ML-DFT (r2SCAN) predicts that Y₅ScMn₁₂P₉ in #136 has a G of 68 GPa.
ML-DFT (r2SCAN) gives a (1 1 1)-oriented TaOsS surface in #62 a WF of 4.38 eV.